Machine-learning estimates, not calculations

surrogate r2SCAN predicts that C-site Hf with an adjacent C vacancy in charge state +2 in SiC [P63mc] (4H) has a long-range migration barrier of 5.64 eV.